Surrogate-model predictions

Crystal, Method, Remark, Work of separation [J/m²]
I41md TaP(001) on R-3 ZnSnF6(01-12), estimated r2SCAN+rVV10, this method failed a lab check: work of separation, 2.5